The following values are all machine-learning estimates of the named functional's results, rather than calculations or measurements. Some random noise has been added.

This section concerns the amorphous Ga0.9Al0.1O1.5/Si(001) heterointerface hosting the C interstitial (remark: an idealized interface; a learned potential made the glass), whose interfacial segregation energy in estimated r2SCAN is -0.9 eV.
When an extra Nb atom between lattice sites at the boundary between Si(001) and a film of Pd3B (remark: an idealized interface) is treated with estimated r2SCAN, the segregation energy (negative when the best interface site is more stable than a site inside the semiconductor) is -2.3 eV.
We consider Bi at a site normally held by Si at the Hf2Au (relaxed from COD 1510176)/Si(110) interface (remark: an idealized interface), for which the estimated r2SCAN interface segregation energy (referenced to the dopant inside the semiconductor, negative if the best interface site attracts it) is -1.3 eV.
Estimated r2SCAN predicts the segregation energy (best interface site versus semiconductor bulk, negative values favour pile-up) for an interface between HfW2 and Ge(001) containing Mg occupying one Ge site (remark: an idealized interface) to be -2.5 eV.
For a system consisting of the Pt_i defect at the boundary between Si(001) and a film of Y3Au2 (remark: an idealized interface), the estimated r2SCAN best-site segregation energy is about -2.6 eV.
For reference, the estimated r2SCAN best-site segregation energy (interface minus semiconductor interior) for an interface between Mo and Si(001) containing Cr at an interstitial site (remark: an idealized interface) is about -2.23 eV.
For interstitial C sitting between the CaGe (CrB type) film and the Si(001) surface (remark: an idealized interface), estimated r2SCAN gives the interface segregation energy (lowest-energy interface site minus semiconductor bulk site) as -1.6 eV.
Using estimated r2SCAN, we find that the dopant segregation energy (positive if the dopant prefers the semiconductor interior to every interface site) for the Co_i defect at the junction of WB and Si(001) (remark: an idealized interface) is about -2.1 eV.
The estimated r2SCAN number for the interface segregation energy (lowest-energy interface site minus semiconductor bulk site) of a single H interstitial at the interface that Si(111) forms with Zn (remark: an idealized interface) is -1.2 eV.
We report the estimated r2SCAN segregation energy (dopant energy at the best interface site minus that inside the semiconductor) for a single Pd interstitial sitting between the NiGe (MnP type) film and the SiGe(001) surface (remark: an idealized interface) as -1.17 eV.
Modelling one P atom in place of a host Ge atom in the interfacial region of LaIr2 (relaxed from COD 2310884)/Ge(001) (remark: an idealized interface) with estimated r2SCAN, one finds that the interface segregation energy (lowest-energy interface site minus semiconductor bulk site) is -1.45 eV.
When interstitial Zr at the plane of contact between NbCo2Ga and Si(001) (remark: an idealized interface) is treated with estimated r2SCAN, the segregation energy is -3.91 eV.
[estimated r2SCAN] The interface segregation energy for Sb on Si(110) with Mn at an interstitial site at the interface (remark: an idealized interface) is 0.0 eV.
